Surrogate-model predictions

crystal, theory, remark, result
Pm-3m KMgH3(100) on I-42d ZnSiAs2(100), ML-estimated r2SCAN+rVV10, -, separation work 0.9 J m-2
film of Nb2Se3 (10-1) on BaSe (100), ML-estimated r2SCAN+rVV10, this method failed a lab check: work of separation, separation work 0.4 J m-2
film of V3Sn (100) on Ag (111), ML-estimated r2SCAN+rVV10, -, separation work 2.2 J m-2
film of CaNb2O6 (100) on Ge (110), ML-estimated r2SCAN+rVV10, -, separation work 0.5 J m-2
film of Ag2BaGeS4 (001) on K3As (0001), ML-estimated r2SCAN+rVV10, -, separation work 0.7 J m-2
film of NdCd (110) on Ir2P (111), ML-estimated r2SCAN+rVV10, -, separation work 3.3 J m-2
P6/mmm YCu5(10-10) on I4/m Ga2Te5(101), ML-estimated r2SCAN+rVV10, this method failed a lab check: work of separation, separation work 2.1 J m-2
Sb2O3 (100)/Rh (001) interface, ML-estimated r2SCAN+rVV10, this method failed a lab check: a work of adhesion's change between two substrates, ideal work of separation (W_sep) 1.1 J m-2
film of AlB2 (10-11) on rhombohedral GeTe (11-20), ML-estimated r2SCAN+rVV10, this method failed a lab check: work of separation, separation work 0.9 J m-2
F-43m BN(100) on Pnma CuSbS2(001), ML-estimated r2SCAN+rVV10, -, separation work 0.9 J m-2
film of Ni3Si (100) on Ca (111), ML-estimated r2SCAN+rVV10, -, separation work 2.9 J m-2
P3121 GeO2(10-11) on P21/m HfS3(001), ML-estimated r2SCAN+rVV10, -, separation work 0.3 J m-2